Surrogate-model predictions

compound  symmetry  system  theory  remark  result
GaN  P63mc  Cl migration by the vacancy mechanism, wurtzite, on N's site, paired with a vacancy of N, charge +1  ML-predicted r2SCAN meta-GGA  -  migration barrier 4.37 eV
AlN (aluminum nitride)  -  Fe-Ga pair (Fe_i–Ga_N)  ML-predicted HSE06 hybrid DFT  -  E_bind (positive if bound) for Ga_N× + Fe_i× ⇌ (Ga_N-Fe_i)× 1.54 eV
baddeleyite-type hafnium oxide  -  vacancy-P pair (V_O–P_O)  ML-HSE06 hybrid DFT  shallow levels aren't counted  (5+/3+) transition level below the conduction band 3.87 eV
4H-silicon carbide  -  Pd-B pair (Pd_C–B_C)  ML-HSE06 hybrid DFT  shallow levels aren't counted  (0/1-) acceptor level above the valence band 1.75 eV